Machine-learning estimates for real and hypothetical materials.

LaH2 (111) (Fm-3m)/PrNbO4 (010) (C2/c) interface by ML-r2SCAN+rVV10 with HSE06 band edges (remark: this method failed a lab check; 4f levels left out) => electron barrier 0.41 eV
Ti3Ni2 (space group No. 86) by ML-r2SCAN => predicted band gap 0.00 eV